Rough figures, taken from calculations and perturbed at random

Formula, Space group, System, Theory, Remark, Result
Sc2O3, Ia-3, "interstitial bromine diffusion, bixbyite, charge state -1", approximate r²SCAN, "In r2SCAN a form with the displaced host atom further from the guest, or the host further rearranged, lies up to 1.2 eV below the lowest compact form", migration barrier for 3D percolation 1.85 eV
ZrO2, P21/c, "interstitial silicon diffusion, monoclinic, charge state +4", approximate r²SCAN, -, 2D migration barrier in the (1 0 0) plane 1.8 eV
BN, P63/mmc, "Mo migration by the interstitial mechanism, hexagonal, charge +2, unpaired electrons: 2", approximate HSE06, -, 2D migration barrier in the (0 0 1) plane 1.96 eV
TiN, Fm-3m, "vacancy-assisted diffusion of substitutional carbon on nitrogen sites, rock-salt", approximate r²SCAN, -, migration barrier for 3D percolation 4.7 eV
Al2O3, R-3c, "Be migration by the interstitial mechanism, corundum, charge +2", approximate r²SCAN, -, migration barrier for 3D percolation 1.7 eV
HfO2, P21/c, "interstitial tin diffusion, monoclinic, charge state 0", approximate r²SCAN, -, migration barrier along [1 0 1] 2.25 eV
CaF2, Fm-3m, "vacancy-assisted diffusion of substitutional beryllium on calcium sites, fluorite-type, charge state -2", approximate r²SCAN, -, migration barrier for 3D percolation 1.45 eV
GaP, F-43m, "interstitial gold diffusion, zinc-blende, charge state +1", approximate HSE06, -, migration barrier for 3D percolation 0.35 eV
SrTiO3, I4/mcm, "interstitial molybdenum diffusion, tetragonal, charge state +6", approximate r²SCAN, "In r2SCAN a form with the displaced host atom further from the guest, or the host further rearranged, lies up to 0.1 eV below the lowest compact form", migration barrier for 3D percolation 3.38 eV
GaN, P63mc, "vacancy-assisted diffusion of substitutional hafnium on gallium sites, wurtzite, charge state -2", approximate HSE06, -, 2D migration barrier in the (0 0 1) plane 2.12 eV
BeO, P63mc, "vacancy-assisted diffusion of substitutional fluorine on oxygen sites, wurtzite, charge state +1", approximate HSE06, At the highest saddle the closed shell isn't the lowest electronic state, 2D migration barrier in the (0 0 1) plane 5.13 eV
SiC, P63mc, "Ge migration by the vacancy mechanism, 4H, on Si's site, paired with a vacancy of Si, charge -2, unpaired electrons: 2", approximate r²SCAN, -, 2D migration barrier in the (0 0 1) plane 2.6 eV
YF3, Pnma, "interstitial germanium diffusion, orthorhombic, charge state +4", approximate HSE06, -, migration barrier along [0 1 0] 1.69 eV
Si3N4, P63/m, "interstitial antimony diffusion, β-phase, charge state +1", approximate r²SCAN, -, migration barrier along [0 0 1] 0.24 eV